Machine-learning estimates, not calculations

Si, C_{i} diffusion, q=+2 by surrogate r²SCAN → migration barrier 0.77 eV
baddeleyite-type HfO2, defect pair of interstitial Co and interstitial F by surrogate HSE → pairing energy ((Co_{i}-F_{i})^{••} from Co_{i}^{•••} + F_{i}′, energy cost of separating the pair) 1.16 eV
alpha-quartz SiO2, defect pair of Br on the O site and S on the O site by ML-HSE → pairing energy ((Br_{O}-S_{O})^{••} from Br_{O}^{•} + S_{O}^{•}, energy cost of separating the pair) -0.34 eV
wurtzite AlN in P63mc, Ta on Al's site next to a vacancy of Al by ML-estimated HSE → pairing energy ((Ta_{Al}-V_{Al})′′ from Ta_{Al}^{•} + V_{Al}′′′, energy cost of separating the pair) 2.17 eV
rutile TiO2 in P4_2/mnm, No. 136, Mn_{i} diffusion, q=+2 by estimated r²SCAN → migration barrier 0.93 eV
4H-SiC, defect pair of Sc on the Si site and interstitial O by estimated HSE → pairing energy ((Sc_{Si}-O_{i})^{×} from Sc_{Si}^{×} + O_{i}^{×}, energy cost of separating the pair) 1.33 eV
rhombohedral LaAlO3 in R-3c, Cd on Al's site next to Sn on Al's site by ML-HSE → pairing energy ((Cd_{Al}-Sn_{Al})′ from Cd_{Al}′ + Sn_{Al}^{×}, energy cost of separating the pair) 0.05 eV
MgO, defect pair of interstitial F and interstitial H by surrogate HSE (remark: shallow levels aren't counted) → transition level ε(0/1+) measured from the VBM 0.47 eV
α-Al2O3 in R-3c, La on Al's site next to interstitial Co by surrogate HSE → pairing energy ((La_{Al}-Co_{i})^{••} from La_{Al}^{×} + Co_{i}^{••}, energy cost of separating the pair) 0.3 eV
m-ZrO2, defect pair of Ga on the Zr site and Li on the Zr site by estimated HSE (remark: shallow levels aren't counted) → transition level ε(1−/0) measured from the VBM 1.12 eV
La2O3 in P-3m1, Co migration by the interstitial mechanism, hexagonal, charge +3 by ML-predicted r²SCAN → migration barrier 1.37 eV
beta-Ga2O3 in C2/m, No. 12, defect pair of N on the O site and interstitial C by ML-estimated HSE (remark: shallow levels aren't counted) → transition level ε(1−/0) measured from the VBM 3.95 eV
orthorhombic Si2N2O in Cmc2_1, No. 36, Ga_{i} diffusion, q=+3 by estimated r²SCAN → migration barrier 0.71 eV
GaN, defect pair of Zn on the Ga site and interstitial O by ML-predicted HSE (remark: shallow levels aren't counted) → transition level ε(0/1+) measured from the VBM 0.27 eV
bixbyite In2O3 in Ia-3, No. 206, diffusion of the Sb_{In}-V_{In} complex, q=-1 by estimated r²SCAN → migration barrier 2.93 eV
InGaZnO4 in P2/m, Ca on Zn's site next to interstitial H, an ordered alloy by ML-predicted HSE → pairing energy (EF at the CBM, energy cost of separating the pair) 0.18 eV
c-BN, defect pair of Si on the B site and the N self-interstitial by ML-predicted HSE → pairing energy ((Si_{B}-N_{i})^{•} from Si_{B}^{•} + N_{i}^{×}, energy cost of separating the pair) 0.27 eV
cuprite Cu2O in Pn-3m, No. 224, Pt_{i} diffusion, q=+2 by ML-estimated HSE → migration barrier 0.87 eV